Within ML-r2SCAN+rVV10, P65Ga12Sr23 glass (remark: a learned potential made the glass) is found to have a mass per unit volume of 3.83 g cm⁻³. 35.4SiO2–33.1MgO–10.5Ta2O5–21ZnO glass (mol%) was studied in ML-r2SCAN+rVV10 (remark: a learned potential made the glass), where its mass per unit volume equals 4.59 g cm⁻³. Within ML-r²SCAN, Zr54Si40Al6 glass (remark: a learned potential made the glass) is found to have a mass per unit volume of 5.47 g cm⁻³. Within ML-r2SCAN+rVV10, amorphous Pb43Ga28Ge29 oxide (remark: a learned potential made the glass) is found to have a mass per unit volume of 6.41 g cm⁻³. Within ML-r2SCAN+rVV10, amorphous As4Si61S35 (remark: a learned potential made the glass) is found to have a mass per unit volume of 2.43 g cm⁻³. Si20Al11Te52S17 glass was studied in ML-r2SCAN+rVV10 (remark: a learned potential made the glass), where its mass per unit volume equals 4.06 g cm⁻³. Within ML-r2SCAN+rVV10, amorphous Si41La20Ba21Ti18 oxide (remark: a learned potential made the glass) is found to have a mass per unit volume of 4.28 g cm⁻³. amorphous Sn55Zr23Ag13Hf9 oxide was studied in ML-r2SCAN+rVV10 (remark: a learned potential made the glass), where its mass per unit volume equals 6.70 g cm⁻³. La0.69Zr0.31O0.989N0.444 glass was studied in ML-r2SCAN+rVV10 (remark: a learned potential made the glass), where its mass per unit volume equals 5.95 g cm⁻³. amorphous Zr60Co31W9 was studied in ML-r²SCAN (remark: a learned potential made the glass), where its mass per unit volume equals 8.12 g cm⁻³. Si0.75Al0.25O0.577N0.865 glass was studied in ML-r2SCAN+rVV10 (remark: a learned potential made the glass), where its mass per unit volume equals 2.92 g cm⁻³. amorphous Nb75Ba25 oxide was studied in ML-r2SCAN+rVV10 (remark: a learned potential made the glass), where its mass per unit volume equals 4.68 g cm⁻³. amorphous Ta62Hf21Si17 oxide was studied in ML-r2SCAN+rVV10 (remark: a learned potential made the glass), where its mass per unit volume equals 6.95 g cm⁻³. 61.1HfO2–29.2B2O3–9.7La2O3 glass (mol%) was studied in ML-r2SCAN+rVV10 (remark: a learned potential made the glass), where its mass per unit volume equals 6.40 g cm⁻³. Ge8S53Te39 glass was studied in ML-r2SCAN+rVV10 (remark: a learned potential made the glass), where its mass per unit volume equals 3.98 g cm⁻³. Within ML-r2SCAN+rVV10, 43.2SiO2–33.3ZrO2–14.8Al2O3–8.6B2O3 glass (mol%) (remark: a learned potential made the glass) is found to have a mass per unit volume of 3.27 g cm⁻³. Within ML-r2SCAN+rVV10, Ge14As9Se77 glass (remark: a learned potential made the glass) is found to have a mass per unit volume of 4.22 g cm⁻³. Within ML-r2SCAN+rVV10, 38.9La2O3–61.1MgO glass (mol%) (remark: a learned potential made the glass) is found to have a mass per unit volume of 5.27 g cm⁻³. amorphous La38Ge33Zr29 oxide was studied in ML-r2SCAN+rVV10 (remark: a learned potential made the glass), where its mass per unit volume equals 5.46 g cm⁻³. Within ML-r2SCAN+rVV10, Si0.49Al0.27Zr0.24O0.71N0.77 glass (remark: a learned potential made the glass) is found to have a mass per unit volume of 3.67 g cm⁻³. amorphous Ge38Ga5Te57 was studied in ML-r2SCAN+rVV10 (remark: a learned potential made the glass), where its mass per unit volume equals 5.46 g cm⁻³. Within ML-r2SCAN+rVV10, 59SiO2–37ZnO–4CaO glass (mol%) (remark: a learned potential made the glass) is found to have a mass per unit volume of 3.19 g cm⁻³. Within ML-r2SCAN+rVV10, amorphous Te85Ga9In6 oxide (remark: a learned potential made the glass) is found to have a mass per unit volume of 5.56 g cm⁻³. 59.3SiO2–30.8TiO2–7.7Y2O3–2.2B2O3 glass (mol%) was studied in ML-r2SCAN+rVV10 (remark: a learned potential made the glass), where its mass per unit volume equals 3.07 g cm⁻³.